Estimates for ideal, clean interfaces

{"compound": "RuAl(100)/TaSi₂(0001) interface", "method": "surrogate r2SCAN+rVV10", "work of separation [J m-2]": 5.98}